ML-r2SCANh gives Rh2TiZrSb2 [#6] a formation enthalpy of -1.09 eV atom⁻¹. ML-r2SCAN+rVV10 predicts that Sn(100) on LiCl(110) (rock salt structure) (remark: this method failed a lab check) has a work of separation of 0.30 J m-2. ML-r²SCAN predicts that the neutral O vacancy in Al2Li2SiGeO8 [#82] (μ_O at the O-rich limit) has an E_f of 4.67 eV. ML-r²SCAN gives the (10-14) surface of LiHgPb2 [R-3m] a work function φ of 3.80 eV.